Surrogate-model predictions

| crystal | functional | remark | result |
|---|---|---|---|
| Nb4AlC3(0001) on SrF2(110) | surrogate r²SCAN+rVV10 | this method failed a lab check: work of separation | work of separation per unit area 0.5 J m-2 |
| Pm-3m SrMg(110) on P63/m Ba4Ta2O9(0001) | surrogate r²SCAN+rVV10 | this method failed a lab check: work of separation | work of separation per unit area 0.93 J m-2 |
| LiYF4(112) (scheelite type)/Be(0001) interface | surrogate r²SCAN+rVV10 | this method failed a lab check: a work of adhesion's change between two substrates | interface separation energy 0.61 J m-2 |
| Pd20Te7(11-20) on trigonal Pr2O3(0001) | surrogate r²SCAN+rVV10 | this method failed a lab check: work of separation | work of separation per unit area 1.23 J m-2 |
| Fm-3m SnF3(110) on R-3m RbNdSe2(10-14) | surrogate r²SCAN+rVV10 | - | work of separation per unit area 0.57 J m-2 |
| P4/nmm Ta2Se(001) on I-43m Li3NbO4(110) | surrogate r²SCAN+rVV10 | this method failed a lab check: work of separation | work of separation per unit area 0.33 J m-2 |
| Fd-3m TiW(100) [bcc (100)] on Cmcm Nb2B3(010) | surrogate r²SCAN+rVV10 | - | work of separation per unit area 6.25 J m-2 |
| TiB2(10-12) on Cu(110) | surrogate r²SCAN+rVV10 | - | work of separation per unit area 3.61 J m-2 |
| Tl(10-10) on ilmenite-type CaSnO3(01-12) | surrogate r²SCAN+rVV10 | this method failed a lab check: work of separation | work of separation per unit area 0.63 J m-2 |
| Fm-3m Au(111) on I41/amd BaCu2O2(100) | surrogate r²SCAN+rVV10 | this method failed a lab check: work of separation | work of separation per unit area 1.21 J m-2 |
| P6/mmm LaZn5(0001) on Fd-3m LaNi2(111) | surrogate r²SCAN+rVV10 | - | work of separation per unit area 3.07 J m-2 |
| Ti2N(110) on KI(110) | surrogate r²SCAN+rVV10 | this method failed a lab check: work of separation | work of separation per unit area 0.84 J m-2 |